However they are worded, all statements below give machine-learned estimates of the named method's results, not calculations or measurements. Some random noise has been added.

For the Ni_i defect added to a vacancy with three P on neighbouring lattice sites in Ge (Fd-3m), the sequential binding energy (energy with which the preformed neutral cluster holds one further neutral interstitial) expected from surrogate HSE06 is about 3.6 eV.
The incremental interstitial binding energy obtained with surrogate HSE06 for the defect in Ge made by adding an interstitial Cu atom to the vacancy-dopant cluster AlV (remark: all defects neutral) is 2.8 eV.
For the relaxed separation energy per unit area of an interface holding a sheet density of 1.0e15 B atoms per cm² between Sn(100) and zircon-type ZrSiO4(100) (remark: not checked against measurements), surrogate r2SCAN yields 0.6 J/m2.
For the neutral-pair binding energy of one Ni atom in an interstitial position immediately neighbouring substitutional Au on the Sr site in SrTiO3 (I4/mcm), surrogate HSE06 yields about 3.7 eV.
The surrogate HSE06 functional places the binding energy (drop in energy from two distant neutral defects to one neutral pair) for the nearest-neighbour pair of a single F interstitial and Sc on the Si sublattice in SiGe, ordered as zinc blende (the real alloy is random) at about 1.8 eV.
Our surrogate r2SCAN estimate of the dopant segregation energy (positive if the dopant prefers the semiconductor interior to every interface site) for Al substituting for Si at the interface of NbGe2 (CrSi2 type) on Si(110) (remark: an idealized interface) is -1.4 eV.
If surrogate r2SCAN is used for CaGe (CrB type) on Si(110) with the Al_Si substitutional defect at the interface (remark: an idealized interface), the resulting dopant segregation energy (positive if the dopant prefers the semiconductor interior to every interface site) is about -0.9 eV.
The surrogate r2SCAN number for the relaxed work of adhesion of the Ir(111)/K2NiF4-type Sr2TiO4(001) stack with 8.7 atoms of F per square nanometre between the layers (remark: not checked against measurements) is about 1.4 J/m2.
